Estimated by a model fitted to DFT

With ML-predicted r2SCAN+rVV10, we obtain for Pm-3m TmMg(110) on P63/mmc BaAgSb(10-10) (remark: this method failed a lab check: work of separation) a work of separation of 1.1 J/m².